Output of a DFT surrogate (not first-principles results).

According to an ML model of a learned potential, amorphous Y42Ta32Si26 oxide has a density ρ of 5.43 g/cm^3.